Surrogate-model predictions

Within ML-r²SCAN+rVV10, a perovskite calcium stannate (001)/gallium phosphide (110) junction is found to have an interfacial work of separation of 1.33 J m-2.
a titanium digermanide (010)/tantalum nitride (11-20) [P-6m2] junction was studied in ML-r²SCAN+rVV10, where its interfacial work of separation equals 2.85 J m-2.
a platinum diselenide (0001)/potassium(111) junction was studied in ML-r²SCAN+rVV10, where its interfacial work of separation equals 0.91 J m-2.
Within ML-r²SCAN+rVV10, a VTc(111)/bismuth telluride (0001) junction (remark: this method failed a lab check: work of separation) is found to have an interfacial work of separation of 2.4 J m-2.
Within ML-r²SCAN+rVV10, a zinc(0001)/Ag₂BaGeS₄(001) junction (remark: this method failed a lab check: work of separation) is found to have an interfacial work of separation of 0.57 J m-2.
Within ML-r²SCAN+rVV10, an yttrium tetraboride (001)/calcium sulfate (010) junction (remark: this method failed a lab check: work of separation) is found to have an interfacial work of separation of 1.25 J m-2.
a titanium monosilicide (210)/PtCoO₂(0001) junction was studied in ML-r²SCAN+rVV10, where its interfacial work of separation equals 5.68 J m-2.
a scandium vanadate (110)/aluminum nitride (10-10) junction was studied in ML-r²SCAN+rVV10, where its interfacial work of separation equals 2.05 J m-2.